To the reader: each result here is what a machine-learned model estimates the named functional would give, not a calculation or measurement. Some random noise has been added.

Note on the Sb–Zn complex (Sb_C–Zn_Si) in 3C-SiC: complex binding energy for neutral defects (energy cost of separating the pair) with surrogate HSE is 2.9 eV.
For reference, the surrogate r²SCAN interfacial dopant segregation energy for one germanium atom in place of a host Si atom in the interfacial region of Au3Zn/Si(111) (remark: an idealized interface) is 0.0 eV.
For the relaxed work of adhesion of the Cu(111)/tugarinovite-structured MoO2(100) boundary decorated with an amount of boron equivalent to 0.60 ML (remark: not checked against measurements), surrogate r²SCAN yields 2.0 J m-2.
The work of separation obtained with surrogate r2SCAN+rVV10 for Pd(111) on tugarinovite-structured MoO2(-101) with oxygen at an areal density of 11.1 nm^-2 where the two meet (remark: this method has passed no lab check, and failed one on pairs that react) is about 1.0 J m-2.
With surrogate r2SCAN+rVV10, the relaxed work of separation (impurity left on the energetically preferred surface) for the RuAl(110)/β-YF3-structured YF3(001) interface with an amount of oxygen equivalent to 1/3 ML (remark: this method failed a lab check: a work of adhesion's change between two substrates) is about 1.0 J m-2.
Checked the surrogate HSE binding energy (positive if they attract) (between neutral defects) for a pair made of calcium-site lithium and fluorine-site arsenic in CaF2 (Fm-3m) and got 3.7 eV.
If you need the relaxed work of separation (impurity left on the energetically preferred surface) for the Be(0001)/Nb-terminated aluminium diboride-structured NbB2(0001) interface after the addition of 1.4e15 atoms/cm² of fluorine (remark: not checked against measurements), surrogate r²SCAN gives about 0.11 J m-2.
For the interfacial work of separation for Na(110)/N-terminated TaN(11-21) (ε-TaN type) with an amount of oxygen equivalent to 1.50 ML between film and substrate (remark: not checked against measurements), the surrogate r²SCAN value is 1.5 J m-2.
Estimated segregation energy for a single manganese interstitial at the Si(100) face beneath a layer of Ti2AlN (remark: an idealized interface) (surrogate r²SCAN): -3.09 eV.
Checked the surrogate r2SCAN+rVV10 work of separation (relaxed, with the impurity staying on whichever surface gives the lower energy) for scheelite-structured SrMoO4(001) coated with Au(111), with fluorine at a coverage of 3/4 ML at the boundary (remark: this method failed a lab check: a work of adhesion's change between two substrates) and got about 1.0 J m-2.
Modelling the chlorine-strontium pair (Cl$_\text{As}$–Sr$_\text{Ga}$) in gallium monoarsenide with surrogate HSE, one finds that the binding energy (positive if they attract) (between neutral defects) is 2.7 eV.
For a single magnesium atom replacing Si at the buried interface of IrO2-covered Si(110) (remark: an idealized interface), surrogate r²SCAN gives the interfacial dopant segregation energy as -5.9 eV.
In this work, the neutral-interstitial binding energy for the Cr_i defect attached to the dopant-decorated vacancy BiV in diamond-cubic Ge (Fd-3m) at the surrogate HSE level is about 2.4 eV.
For the binding energy of the complex for neutral defects (positive means attraction) for interstitial oxygen complexed with a nickel atom occupying a germanium lattice site (O_i–Ni_Ge) in zinc-blende Si0.5Ge0.5 (an ordered alloy), the surrogate HSE value is 0.3 eV.
Surrogate r²SCAN predicts the work of adhesion (energy per area to part the interface into relaxed surfaces, leaving the impurity where the energy is lower) for Mo(110) on HfO2(001) (tetragonal zirconia type) with zirconium at 3/4 monolayer coverage where the two meet (remark: not checked against measurements) to be 1.7 J m-2.
